Estimated by a model fitted to DFT

Task: estimate the ML-predicted HSE06 result for the Ta interstitial in charge state +2 in InGaZnO4 (ordered crystalline).
Answer: migration barrier 1.21 eV